These calculated values have been blurred a little, so none is exact.

Approximate DFT-r2SCAN predicts the transition level above valence band (-1/-2) for the complex formed by a Sc substitutional on Si and a C vacancy defect in 4H-SiC to be about 2.91 eV.
For the transition level above valence band (-1/-2) of the complex formed by a Si substitutional on Hf and a Ti substitutional on Hf in baddeleyite-type HfO2, approximate DFT-HSE06 yields 4.94 eV.
We report the approximate DFT-r2SCAN transition level above valence band (0/-1) for the complex formed by a B substitutional on Ga and a C substitutional on N in GaN as about 0.76 eV.
For a system consisting of the complex formed by a Cl substitutional on O and an Y substitutional on Al in α-Al2O3 (R-3c, #167) (remark: the host may rearrange around Cl_O–Y_Al(-1)), the approximate PBE0 transition level above valence band (+1/-1) is about 8.4 eV.
Checked the approximate DFT-HSE06 transition level above valence band (+1/0) for the complex formed by an Al substitutional on Zr and a Hf substitutional on Zr in monoclinic ZrO2 (P2_1/c, #14) (remark: the host may rearrange around Al_Zr–Hf_Zr(+1)) and got 0.17 eV.
We consider the complex formed by a Ga substitutional on Si and a Na interstitial in α-quartz SiO2, for which the approximate DFT-r2SCAN transition level above valence band (+1/0) is 0.10 eV.
Approximate DFT-r2SCAN predicts the transition level above valence band (+3/+2) for the complex formed by a Ga substitutional on Al and a N substitutional on O in sapphire (Al2O3) to be -0.2 eV.
For the complex formed by antisite C on the Si sublattice and a Cl substitutional on C in 4H-SiC (remark: C_Si–Cl_C(-1) can rearrange into a lower defect; C_Si–Cl_C can rearrange into a lower defect), the transition level above valence band (0/-1) expected from approximate DFT-HSE06 is 3.69 eV.
What does approximate PBE0 give for the transition level above valence band (0/-1) of a Mg substitutional on Ga in monoclinic Ga2O3? 0.88 eV.
Within the approximate PBE0 approximation, the transition level above valence band (0/-1) for the complex formed by a Hf substitutional on Al and a La substitutional on Al in alpha-Al2O3 takes the value 7.95 eV.
With the approximate PBE0 functional, the transition level above valence band (+1/0) for Ga on Zr's site next to Ti on Zr's site in monoclinic ZrO2 (P21/c) (remark: the host may rearrange around Ga_Zr–Ti_Zr(+1)) works out to 0.8 eV.
Entry for Ta on Zr's site next to interstitial O in monoclinic ZrO2 (P21/c) (remark: Ta_Zr–O_i(+1) is lower with its parts further apart): approximate DFT-r2SCAN transition level above valence band (+1/-1) = about 0.8 eV.
